Values estimated by a neural network for materials that may not exist (not first-principles results)

GdB6PS13 (space group P31m) / ML-HSE / predicted E_gap 2.79 eV
NiPTe (space group Pmn21) / ML-HSE / predicted E_gap 0.00 eV
Sr3Hf3Pd4O17 (space group P-1) / ML-G0W0 with spin-orbit coupling / predicted E_gap 2.93 eV
Na2Pu2Np2Si3O16 (space group C2/m) / ML-HSE / predicted E_gap 2.40 eV
Sr6Tc3OsAu3N3 (space group P3m1) / ML-HSE / predicted E_gap 0.00 eV
Ti4AsSe5 (space group C2/m) / ML-HSE / predicted E_gap 0.00 eV
CaY4GaCo4PtSb6 (space group P3m1) / ML-HSE / predicted E_gap 0.00 eV
Li5Gd3Dy2Te5O5 (space group P2_1/m) / ML-HSE (remark: 4f levels left out) / predicted E_gap 2.22 eV